Estimates from a network trained on simulations for materials that may not exist (not first-principles results).

We ran ML-r²SCAN+rVV10 on CdZnS2 (P-1) and found that its average electron effective mass is 0.201 m_e.
We ran ML-r²SCAN+rVV10 on VFeSb(110) (F-43m) on an AlF<sub>3</sub>(01-12) (R-3c) substrate (remark: this method failed a lab check) and found that its work of separation is 0.66 J/m².
When Tutton salt Rb<sub>2</sub>Zn(SO<sub>4</sub>)<sub>2</sub>·6H<sub>2</sub>O is calculated with ML-r²SCAN, the m<sub>h</sub> is 18.4 m_e.
We ran ML-r²SCAN+rVV10 on the MgAl<sub>2</sub>Se<sub>4</sub> homobilayer (remark: this method failed a lab check) and found that its work of separation is 0.234 J/m².
We ran ML-HSE06 + spin-orbit coupling on the Al<sub>0.4375</sub>Ga<sub>0.5625</sub>N/In<sub>0.125</sub>Al<sub>0.1875</sub>Ga<sub>0.6875</sub>N heterojunction, coherently strained to (0001)-oriented GaN (remark: this method failed a lab check) and found that its VBO (first layer relative to the second layer) is -0.32 eV.
We ran ML-r²SCAN on orthorhombic Pd<sub>30</sub>Cu<sub>2</sub>Al<sub>2</sub>La (Amm2) and found that its predicted bandgap energy is 0.00 eV.
We ran ML-PBE0 on a neutral oxygen-site vacancy (VO) in triclinic diniobium pentoxide (Nb<sub>2</sub>O<sub>5</sub>) (P1) (μ_O at the O-rich limit) and found that its formation energy E<sub>f</sub> is 4.24 eV.
When CoNi2Ga3 (P4/mmm) is calculated with ML-PBEsol + spin-orbit coupling, the electron-phonon resistivity at 300 K is 11.4 μΩ·cm.
When MgIn5 (C2/m) is calculated with ML-r²SCAN, the heat of formation is -0.02 eV per atom.
When monoclinic PtS<sub>2</sub>Cl<sub>8</sub> (P2<sub>1</sub>/c) is calculated with ML-r²SCAN+rVV10, the m<sub>h</sub> is 5.4 m_e.
We ran ML-r²SCAN on cubic Mn<sub>3</sub>CdS<sub>4</sub> (P-43m) and found that its high-frequency dielectric constant is 5.28.
When amorphous Pb-Al-O-N (cation ratio Pb:Al = 63:37, N/(N+O) = 0.27) is calculated with ML-r²SCAN (remark: a learned potential made the glass), the DC dielectric constant is 17.5.
When TiAl(101) in contact with ScPO<sub>4</sub>(100) (zircon type) is calculated with ML-r²SCAN+rVV10 with HSE06 band edges, the n-type SBH is 1.76 eV.
We ran ML-r²SCAN with HSE06 band edges on Ta<sub>5</sub>As<sub>4</sub>/Si(001) (remark: this method failed a lab check) and found that its n-type SBH is 0.51 eV.
We ran ML-r²SCAN+rVV10 on cubic Mg<sub>7</sub>HgTe<sub>8</sub> (F-43m) and found that its average linear thermal expansion coefficient at 300 K is 4.7 ×10⁻⁶ K⁻¹.
When In<sub>4</sub>Se<sub>3</sub>(100) (Pnnm) on a PbTiO<sub>3</sub>(100) (P4mm) substrate is calculated with ML-r²SCAN+rVV10 (remark: this method failed a lab check), the work of separation is 0.67 J/m².
We ran ML-r²SCAN on the (011) surface of RhSn (Pnma) and found that its work function is 4.38 eV.
When the orthorhombic AlHf<sub>2</sub>Ge<sub>3</sub>(017) surface (Amm2) is calculated with ML-r²SCAN, the r²SCAN ΔE<sub>ads</sub>(H) is -0.42 eV.
When orthorhombic In<sub>2</sub>Ba<sub>2</sub>Te<sub>5</sub>Se (Pban) is calculated with ML-r²SCAN+rVV10, the shear modulus of elasticity is 17.2 GPa.
When the monoclinic GeSi<sub>31</sub>O<sub>64</sub>(100) surface (C2) is calculated with ML-r²SCAN, the valence band maximum below the vacuum level is 7.21 eV.
When the (100) surface of Ti5Ir4Si (Cmmm) is calculated with ML-r²SCAN, the work function is 4.36 eV.
When Ni<sub>4</sub>B<sub>3</sub>/InGaAs<sub>2</sub>(001) is calculated with ML-r²SCAN with HSE06 band edges (remark: this method failed a lab check), the n-type SBH is -0.02 eV.
We ran ML-r²SCAN on the Co–Pt antisite pair in hexagonal PtCoGe (P-62m) (charge: 0) and found that its energy required to interchange two atoms on nearby lattice sites is 0.17 eV.
We ran ML-r²SCAN on the (31-1) surface of Mn6Zn3Cu6Ni2 (C2/m) and found that its CO adsorption energy (r2SCAN) is -1.65 eV.